Crystal; Method; Remark; Contact angle [degrees]
In(101)/Al-terminated LiAlO2(101) interface; ML-r2SCAN+rVV10; this method failed a lab check; 40
V(110)/Hf-terminated HfB2(0001) interface; ML-r2SCAN+rVV10; this method failed a lab check; 52
Ag(111) on V2C(110) (ζ-Fe2N structure); ML-r2SCAN+rVV10; this method failed a lab check; 3
Ag(001) on LaPO4(010) (monazite structure); ML-r2SCAN+rVV10; this method failed a lab check; 127
Cu(111)/MgAl2O4(001) interface; ML-r2SCAN+rVV10; this method failed a lab check; 127
Ni(001)/Ta2C(0001) interface; ML-r2SCAN+rVV10; this method failed a lab check; 11
Ta(110)/B-terminated Ta2B(001) interface; ML-r2SCAN+rVV10; this method failed a lab check; 24
Al(111)/B-terminated HfB2(0001) interface; ML-r2SCAN+rVV10; this method failed a lab check; 0
TiN(001)/MoSi-terminated Mo3Si(001) interface; ML-r2SCAN+rVV10; this method failed a lab check; 71
Co(0001)/CuAlO2(01−12) interface; ML-r2SCAN+rVV10; this method failed a lab check; 115
CuZn(110)/MgWO4(010) interface; ML-r2SCAN+rVV10; this method failed a lab check; 133
CoAl(110)/ZrC(110) interface; ML-r2SCAN+rVV10; this method failed a lab check; 65
Mg(0001)/WO3(010) interface; ML-r2SCAN+rVV10; this method failed a lab check; 12
Pt(111)/BeAl2O4(101) interface; ML-r2SCAN+rVV10; this method failed a lab check; 114
Pb(001)/BaF2(110) interface; ML-r2SCAN+rVV10; this method failed a lab check; 117
NiAl(110)/Nb-terminated NbB2(0001) interface; ML-r2SCAN+rVV10; this method failed a lab check; 0
Al(111) on LaInO3(010) (orthorhombic perovskite structure); ML-r2SCAN+rVV10; this method failed a lab check; 4
Pb(111)/Sr-terminated SrZrO3(101) interface; ML-r2SCAN+rVV10; this method failed a lab check; 77
Au(001)/RuB2(210) interface; ML-r2SCAN+rVV10; this method failed a lab check; 13
In(101)/B-terminated YB2(0001) interface; ML-r2SCAN+rVV10; this method failed a lab check; 2
Al3Sc(111) on Ti-ended PbTiO3(100) (tetragonal perovskite structure); ML-r2SCAN+rVV10; this method failed a lab check; 90
Fe(110) on N-ended Ta2N(0001) (ε-Fe2N structure); ML-r2SCAN+rVV10; this method failed a lab check; 77
Nb(110)/HfGeO4(001) interface; ML-r2SCAN+rVV10; this method failed a lab check; 87
K(110)/HfSi(210) interface; ML-r2SCAN+rVV10; this method failed a lab check; 0